Surrogate-model predictions

We ran surrogate r²SCAN+rVV10 on the Pt2Si(112) [I4/mmm]/PbS(100) [Fm-3m] interface (remark: this method failed a lab check: work of separation) and found that its work of separation is 1.07 J m-2.